Estimates, from a fitted model

# ML-estimated fundamental gap [electron-volts]; ML-estimated Youngs modulus [GPa]; ML-estimated Vickers hardness [GPa]; ML-estimated formation enthalpy [eV per atom]
CsSmMgSe3 (Cmcm, #63): 2.74 37.4 1.77 -1.8
Ga6Ag6Sn3Ge2S20: 2.47 49.1 2.85 -0.58
Cs2NiO2: 2.65 25.4 1.92 -1.3
Zn0.4Mn2.6O4: 2.20 151 9.5 -2.0
Mg0.26Ge0.74O: 2.78 79 5.2 -1.8
Sr2Te2SnS2: 1.30 42.2 1.77 -1.4
GaSb0.24P0.76 (F-43m, #216): 1.75 118 7.7 -0.42
Co2Ag7O6: 0.96 54 2.51 -0.52
GeP2S6: 2.78 22.1 1.37 -0.33
CuAl0.99Ga0.01S2: 3.45 94 4.16 -1.0
Ba0.97Sn0.03Nb2O6: 3.45 150 6.0 -3.1
EuGe0.99Si0.01O3: 2.29 143 8.7 -2.7
SrB1.8Fe0.2O4: 3.35 105 7.0 -2.9
La2ZnPdS6: 1.41 76 3.23 -1.6
FeHf4S8 (P63/mmc, #194): 0.68 105 5.1 -1.6
Ag2S0.95Se0.05O3: 3.07 30.4 1.79 -0.9
KLa0.8Ce0.2S2: 2.64 56 1.76 -2.1
Ba0.5Ta0.99Nb0.01O3 (Pnma, #62): 3.64 189 7.5 -3.2
Ga1.98Cu0.02O3 (C2/m): 4.63 215 11.9 -2.3
Cs3Ag9(PS4)4: 2.72 31.2 1.46 -0.55
LaBiSTeO: 0.38 66 1.78 -1.8
ZnAl1.41Ga0.59O4: 5.81 266 13.6 -2.8
KCa2Ta3O10: 3.91 165 7.9 -3.1
samarium oxymolybdate (Sm2MoO6): 3.25 133 5.7 -3.1
In0.42Ga0.58As0.2P0.8: 1.83 104 6.1 -0.43
K3In3P0.8As3.2: 0.86 41.5 2.38 -0.50
Pb0.02Ba1.704H2.447Cl: 2.89 44.8 1.89 -1.3
V1.9P0.1O3: 0.48 212 12.9 -2.5
CsSnBr0.12Cl2.88: 2.64 25.8 0.57 -1.6
BeCr2S4: 1.53 125 5.9 -1.0
NaAgSe4: 1.64 26.0 0.95 -0.35
Cu1.9Ag0.1ZnSnSe4: 1.00 65 2.38 -0.48